Neural-network predictions for real and hypothetical materials (not calculations).

ML-r²SCAN run on Ra4TaNbRh2O12 [P63/mmc] finished: high-frequency dielectric constant ε∞ = 5.89
ML-r2SCAN+rVV10 run on CoAl(110) on LiNbO3(11−20) (lithium niobate structure) (remark: this method failed a lab check) finished: ideal work of separation = 1.38 J/m²
ML-HSE run on Bi1 O8 P2 Sc1 [P-3m1, #164] finished: predicted energy gap = 4.93 eV
ML-r2SCAN+rVV10 run on Be8ZnCd3Te4S10 [C2/c], (131) surface, from the bulk band edges finished: ionization potential (IP) = 5.50 eV
ML-r2SCAN+rVV10 run on N2 Rb1 Ta1 [Fd-3m, #227], (110) face finished: γ_surf = 1.63 J/m²
ML-r2SCAN, with HSE06's ε∞ run on diterbium trioxide [Pnma, #62] finished: εs = 25.0
ML-r2SCAN with HSE06 band edges run on Pt3Te4/InAs(001) metal-semiconductor junction (remark: this method failed a lab check) finished: electron injection barrier = -0.21 eV
ML-r²SCAN run on Sr4MgCo [F-43m] finished: K0 = 19.0 GPa
ML-r²SCAN run on Co18 Li3 Mg4 Ni14 Y1 [R3, #146], (11-20) face finished: work function φ = 3.93 eV
ML-r²SCAN run on Co2 In1 P1 Ta2 [I-42d, #122] finished: me* = 1.31 m0
ML-HSE run on Al1 Fe1 Ru1 Ta1 [F-43m, #216] finished: predicted energy gap = 1.01 eV
ML-r2SCAN+rVV10, without spin-orbit coupling, over all directions run on Cs1 La1 S2 [R-3m, #166] finished: me* = 0.57 m0
ML-r²SCAN run on Ba1 P8 [P-1, #2], (001) face, from the bulk band edges finished: ionization potential (IP) = 4.59 eV
ML-r2SCAN+rVV10 with HSE06 band edges run on Tl(0001) on SrO(110) (rock salt type) finished: electron injection barrier = 1.55 eV
ML-r²SCAN run on RbLi3PbO4 [P-1], (100) surface finished: ionization potential (IP) = 4.24 eV
ML-HSE run on LaAlFe3CoO9 [Cm] finished: high-frequency dielectric constant ε∞ = 5.03
ML-r²SCAN run on Fe4PtWN2O16 [Cc] finished: K0 = 73 GPa
ML-r²SCAN run on Be/Ga2AsSb(110) metal-semiconductor junction finished: interfacial energy = 1.60 J/m²
ML-r²SCAN run on amorphous Ge0.2As0.15Se0.65 (remark: a learned potential made the glass) finished: static relative permittivity εr = 8.7
ML-r2SCAN+rVV10 run on As1 Sb3 [P-3m1, #164] finished: shear modulus = 26.5 GPa
ML-r²SCAN run on Lu3Hf on amorphous ZrO2 (remark: a learned potential made the glass; this method failed a lab check) finished: eWF = 3.59 eV
ML-HSE06 with spin-orbit coupling where it matters, averaged at 300 K, over all directions run on ordered Sr2Si0.5Sn1.5BiSe4 [Amm2, #38] finished: avg. mh* at the HSE06 level = 0.200 m0
ML-r2SCAN with HSE06's shift run on amorphous Sn0.04Ge0.35Te0.61 (remark: a learned potential made the glass; this method failed a lab check) finished: predicted Tauc optical gap = 0.34 eV
ML-r2SCAN+rVV10 with HSE06 band edges run on 1L α-In2Se3 (octahedral In down)/HfN(100) (remark: this method failed a lab check) finished: electron injection barrier = -0.43 eV
ML-r²SCAN run on Hf in Al at 800 K finished: intergranular segregation free energy = -0.32 eV
ML-HSE06 + spin-orbit coupling run on GaAsSb (Sb content 56.25%)–In0.8125Ga0.1875As0.875P0.125 heterointerface, strained to In0.125Al0.875As (001) (remark: this method failed a lab check) finished: valence band lineup (GaAs0.4375Sb0.5625 measured from In0.8125Ga0.1875As0.875P0.125) = 0.47 eV
ML-r2SCAN+rVV10 with HSE06 band edges run on rhombohedral RbNdS2(10-11)/kesterite Cu2ZnSnS4(001), lattice match 2 (remark: 4f levels left out) finished: valence band lineup (RbNdS2 measured from Cu2ZnSnS4) = -1.13 eV
ML-HSE run on Ca2 Cr1 Hf1 O6 [P21/c, #14] finished: predicted energy gap = 2.30 eV
ML-HSE06+D3 run on Al1 B4 [R3m, #160] finished: predicted energy gap = 0.05 eV
ML-r²SCAN run on Ga3 Mg1 Pd2 [Cmmm, #65] finished: K0 = 107 GPa
ML-r²SCAN run on wurtz-stannite Ag2CdSiS4 finished: enthalpy of formation = -0.57 eV/atom
ML-r²SCAN run on K1 Mg4 O12 P3 [Pnnm, #58], (100) face finished: ionization potential (IP) = 6.18 eV